Compound	Space group	Theory	Hole mass [m_e]
KLi3ZnSb2	R3m	ML-DFT (r2SCAN)	0.40
CH3AsH3F	R3m	ML-r2SCAN+rVV10	1.80
B3TlO7	C2221	ML-DFT (r2SCAN)	2.96
SrIrSbO6	R3m	ML-DFT (r2SCAN)	3.8